Compound & Symmetry & Functional & Result \\
\hline
potassium zinc fluoride (KZnF3) & Pnma, #62 & ML-r2SCAN+rVV10, averaged at 300 K & mean hole mass 2.46 mₑ \\
Th4LaS10 & I4/m, #87 & ML-DFT (r2SCAN) & hole mass 1.21 m_e \\
Na18MgMn3Ag6Br32 & Fm-3m, #225 & ML-r2SCAN+rVV10 & hole mass 2.00 m_e \\
K2LiVBr6 & C2/m, #12 & ML-r2SCAN+U+rVV10 & hole mass 5.0 m_e \\
Cu3SbS3 & P21/c & ML-DFT (r2SCAN) & hole mass 1.28 m_e \\
La2BeO4 & I-42d, #122 & ML-DFT (r2SCAN) & hole mass 2.68 m_e \\
NaCeTiS4 & P4/nmm, #129 & ML-r2SCAN+U & hole mass 8.1 m_e \\
BaCaS2 & Pnma & ML-r2SCAN+rVV10 & hole mass 1.09 m_e \\